# Machine-learning estimates for materials that may not exist

- Ti3Pd2Pt3 (Immm): ML-r2SCAN ΔEf -0.83 eV per atom
- Sc2CuAu3Si4 (P-4m2): ML-r2SCAN predicted energy gap 0.00 eV
- tetragonal VMo2Cr (P4/mmm): ML-r2SCAN bulk modulus B0 237 GPa
- Ca5Sb3 on Ga2AsSb(001): ML-r2SCAN interfacial energy -0.18 J m-2